Estimated by a model fitted to DFT

1. P-43m Cu3TaSe4(110) on Pnma LaGaO3(001): estimated r2SCAN+rVV10 work of separation 0.8 J/m²
2. P6/mmm ThNi2(10-10) on I4/mmm VNi3(101): estimated r2SCAN+rVV10 work of separation 5.2 J/m²
3. NbAu2(10-10) grown on YSi(001): estimated r2SCAN+rVV10 work of separation 3.1 J/m²
4. I4/m Hf5Te4(110) on I4/mcm Ta2B(101): estimated r2SCAN+rVV10 work of separation 2.5 J/m²
5. SrMg2N2(0001) grown on LaOS(111): estimated r2SCAN+rVV10 work of separation 1.1 J/m²
6. ThN(100) grown on NbSb2(10-1): estimated r2SCAN+rVV10 work of separation 1.7 J/m²
7. ScSb(100) grown on SrNbO3(010): estimated r2SCAN+rVV10 work of separation 1.7 J/m²
8. PtSn(10-11) grown on CsBr(110): estimated r2SCAN+rVV10 (remark: this method failed a lab check: work of separation) work of separation 0.6 J/m²
9. Mg(0001) grown on ZnGeAs2(100): estimated r2SCAN+rVV10 (remark: this method failed a lab check: work of separation) work of separation 1.1 J/m²
10. Rb2PtCl6(111) grown on CaH2(001): estimated r2SCAN+rVV10 work of separation 0.6 J/m²
11. BiNbO4(010) grown on CsAgO(101): estimated r2SCAN+rVV10 work of separation 0.9 J/m²
12. Ca4Sb2O(001) grown on WO3(001): estimated r2SCAN+rVV10 work of separation 0.6 J/m²
13. Pnnm Zr2Se(100) on I4/mmm Ba2ZrO4(110): estimated r2SCAN+rVV10 (remark: this method failed a lab check: work of separation) work of separation 1 J/m²
14. V(110) grown on SrCl2(111): estimated r2SCAN+rVV10 (remark: this method failed a lab check: work of separation) work of separation 0.7 J/m²
15. Ta-ended Ta2N(10−11) (ε-Fe2N type)–Ca(001) interface: estimated r2SCAN+rVV10 (remark: this method has passed no lab check, and failed one on pairs that react) work of separation 2.5 J/m²
16. TbHg(111) grown on BeO(0001)A: estimated r2SCAN+rVV10 (remark: this method failed a lab check: work of separation) work of separation 2.2 J/m²
17. V3B2(100) grown on Ba2In2O5(100): estimated r2SCAN+rVV10 (remark: this method failed a lab check: work of separation) work of separation 5.1 J/m²
18. Sb2Te(0001) grown on TaB2(10-12): estimated r2SCAN+rVV10 work of separation 1.5 J/m²
19. B-ended MoB2(0001) (rhombohedral MoB2 type)–Fe(110) interface: estimated r2SCAN+rVV10 (remark: this method has passed no lab check, and failed one on pairs that react) work of separation 4.8 J/m²
20. NaCl(100) grown on AgCuS(010): estimated r2SCAN+rVV10 work of separation 0.2 J/m²
21. Pm-3n Mo3Ga(110) on Fd-3m Si(110): estimated r2SCAN+rVV10 (remark: this method failed a lab check: work of separation) work of separation 3.9 J/m²
22. Fd-3m YPt2(100) on Pnma PtGe(001): estimated r2SCAN+rVV10 work of separation 2.9 J/m²
23. Zr5Ge3(0001) grown on CoAl(100): estimated r2SCAN+rVV10 work of separation 4.8 J/m²
24. tetragonal MoO2(100) grown on Ni2Si(001): estimated r2SCAN+rVV10 work of separation 1.7 J/m²